Estimates for ideal, clean interfaces

At the ML-predicted r2SCAN+rVV10 level, a hexagonal TaSi₂(0001)/cubic LaRh₂(111) junction shows a work of separation per unit area of 3.32 J/m2. At the ML-predicted r2SCAN+rVV10 level, P21212 Pd7Se4(110) on P63/mmc ZrNi3(10-11) shows a work of separation per unit area of 3.68 J/m2. According to ML-predicted r2SCAN+rVV10, a cubic V₃Ge(110)/hexagonal Co(101̄0) junction has a work of separation per unit area of 4.64 J/m2. According to ML-predicted r2SCAN+rVV10, an orthorhombic CoB(110)/tetragonal PbTiO₃(100) junction (remark: this method failed a lab check: work of separation) has a work of separation per unit area of 1.9 J/m2. According to ML-predicted r2SCAN+rVV10, Fm-3m Ca(110) on P6/mmm YSi2(10-11) has a work of separation per unit area of 1.53 J/m2. According to ML-predicted r2SCAN+rVV10, Pm-3n W(111) on P6422 TaSi2(0001) has a work of separation per unit area of 4.98 J/m2. At the ML-predicted r2SCAN+rVV10 level, a C15 HfMo₂(110)/orthorhombic BaNb₂O₆(010) junction (remark: this method failed a lab check: work of separation) shows a work of separation per unit area of 2.27 J/m2. According to ML-predicted r2SCAN+rVV10, an orthorhombic CrB(010)/cubic ScPt₃(111) junction has a work of separation per unit area of 4.26 J/m2. At the ML-predicted r2SCAN+rVV10 level, I4/mmm TiAl3(112) on Cmcm MgTi2O5(110) (remark: this method failed a lab check: work of separation) shows a work of separation per unit area of 1.4 J/m2. At the ML-predicted r2SCAN+rVV10 level, an orthorhombic TlAgTe(001)/monoclinic TiS₃(001) junction shows a work of separation per unit area of 0.28 J/m2. At the ML-predicted r2SCAN+rVV10 level, P4/mmm NbRu(110) on P63/mmc Hf3Al3C5(0001) shows a work of separation per unit area of 3.64 J/m2. According to ML-predicted r2SCAN+rVV10, a tetragonal RuIn₃(101)/monoclinic TiS₃(001) junction has a work of separation per unit area of 0.94 J/m2.